Na3As(10-10) with a Zr3AlN(010) overlayer; ML-r2SCAN+rVV10 with HSE06 band edges (remark: this method failed a lab check); electron Schottky barrier -0.4 eV
MgSiAs2(100) with a TaSi2(10-11) overlayer, coincidence cell 3; ML-r2SCAN+rVV10 with HSE06 band edges (remark: this method failed a lab check); electron Schottky barrier 0.9 eV
NaO(0001) with a W2C(101) overlayer; ML-r2SCAN+rVV10 with HSE06 band edges (remark: this method failed a lab check); electron Schottky barrier 2.1 eV
Fm-3m Pt(111) on Pnma BaCu2Se2(100), fit 2; ML-r2SCAN+rVV10 with HSE06 band edges (remark: this method failed a lab check); electron Schottky barrier 1.2 eV
CdAs2(110) with a ScAl3(111) overlayer; ML-r2SCAN+rVV10 with HSE06 band edges (remark: this method failed a lab check); electron Schottky barrier 0.2 eV
Fm-3m Pt(100) on Fm-3m BaF2(111); ML-r2SCAN+rVV10 with HSE06 band edges (remark: this method failed a lab check); electron Schottky barrier 4.3 eV
AgAlO2(11-20) with a ZrN(100) overlayer; ML-r2SCAN+rVV10 with HSE06 band edges (remark: this method failed a lab check); electron Schottky barrier 0.6 eV
rhombohedral MoS2(0001) with a Co2MnSi(110) overlayer; ML-r2SCAN+rVV10 with HSE06 band edges (remark: this method failed a lab check); electron Schottky barrier 0.6 eV
AuI(001) with a Sb2Te(0001) overlayer; ML-r2SCAN+rVV10 with HSE06 band edges (remark: this method failed a lab check); electron Schottky barrier 1.2 eV
LaYO3(100) with a Co2Si(001) overlayer; ML-r2SCAN+rVV10 with HSE06 band edges (remark: this method failed a lab check); electron Schottky barrier 2.7 eV
RbPrO2(10-14) [R-3m] with a ScNi2(111) overlayer, coincidence cell 2; ML-r2SCAN+rVV10 with HSE06 band edges (remark: this method failed a lab check; 4f levels left out); electron Schottky barrier 0.7 eV
Al2TiO5(011) with an Ir(111) overlayer; ML-r2SCAN+rVV10 with HSE06 band edges (remark: this method failed a lab check); electron Schottky barrier 1.3 eV